Be4Ge3CO8 (P-31c) by ML-r²SCAN (remark: without LO-TO splitting) -> highest Γ-point phonon frequency 992 1/cm
C5H5N2NaO4 (P-1) by ML-r2SCAN+rVV10 (remark: without LO-TO splitting) -> highest Γ-point phonon frequency 3526 1/cm
Tl10Fe5Sb2Pb3S20 (P21) by ML-r2SCAN+rVV10 (remark: without LO-TO splitting) -> highest Γ-point phonon frequency 389 1/cm
CaZr(AsO4)2 (I-4m2) by ML-r2SCANh (remark: without LO-TO splitting) -> highest Γ-point phonon frequency 935 1/cm
MgAgAs2Au2Se3S4 (P-1) by ML-r2SCAN+rVV10 (remark: without LO-TO splitting) -> highest Γ-point phonon frequency 372 1/cm
ZrO(SeO4) (Pnma) by ML-HSE06 (remark: without LO-TO splitting) -> highest Γ-point phonon frequency 1062 1/cm
LaMg3 (Pm-3m) by ML-r²SCAN (remark: without LO-TO splitting) -> highest Γ-point phonon frequency 224 1/cm
ordered In0.25Al0.75Te (Cm) by ML-HSEsol (remark: without LO-TO splitting) -> highest Γ-point phonon frequency 417 1/cm
Nb-Ga compound Nb2Ga (P42/mnm) by ML-r²SCAN (remark: without LO-TO splitting) -> highest Γ-point phonon frequency 292 1/cm
technetium nickel carbide (Tc3Ni3C) (Fd-3m) by ML-r²SCAN (remark: without LO-TO splitting) -> highest Γ-point phonon frequency 665 1/cm
cesium nickel sulfide (Cs2Ni3S4) (P63/mmc) by ML-r2SCAN+rVV10 (remark: without LO-TO splitting) -> highest Γ-point phonon frequency 373 1/cm
zinc tin oxide (Zn2Sn3O8) (Cc) by ML-r2SCAN+U (remark: without LO-TO splitting) -> highest Γ-point phonon frequency 685 1/cm
Ga-V-Al compound Ga2VAl (Fm-3m) by ML-r²SCAN (remark: without LO-TO splitting) -> highest Γ-point phonon frequency 286 1/cm
manganese titanium oxide (MnTiO4) (Cccm) by ML-r2SCAN0 (remark: without LO-TO splitting) -> highest Γ-point phonon frequency 848 1/cm
lanthanum zirconium oxide (La2ZrO5) (P21/c) by ML-r²SCAN (remark: without LO-TO splitting) -> highest Γ-point phonon frequency 697 1/cm
Nb3Fe8SbN12O48 (P2) by ML-r2SCAN+U (remark: without LO-TO splitting) -> highest Γ-point phonon frequency 1589 1/cm
cadmium tin mercury fluoride (Cd9Sn2Hg3F32) (P4/mcc) by ML-r²SCAN (remark: without LO-TO splitting) -> highest Γ-point phonon frequency 532 1/cm
cesium copper palladium fluoride (Cs2Cu3PdF12) (R-3m) by ML-r²SCAN (remark: without LO-TO splitting) -> highest Γ-point phonon frequency 575 1/cm
Dy2Zn(SO4)2(IrO3)2 (P-1) by ML-r²SCAN (remark: without LO-TO splitting) -> highest Γ-point phonon frequency 1134 1/cm
Hf-Ru-Ir-Ga compound HfRuIrGa (F-43m) by ML-r²SCAN (remark: without LO-TO splitting) -> highest Γ-point phonon frequency 204 1/cm
AgCu(SO4)F (C2/c) by ML-r²SCAN (remark: without LO-TO splitting) -> highest Γ-point phonon frequency 1144 1/cm
samarium oxyfluoride (Pnma) by ML-r²SCAN (remark: without LO-TO splitting) -> highest Γ-point phonon frequency 546 1/cm
Zr-Mg compound ZrMg2 (Immm) by ML-r²SCAN (remark: without LO-TO splitting) -> highest Γ-point phonon frequency 300 1/cm
rubidium lithium indium selenide (Rb21Li3In8Se24) (Fdd2) by ML-r2SCAN+rVV10 (remark: without LO-TO splitting) -> highest Γ-point phonon frequency 312 1/cm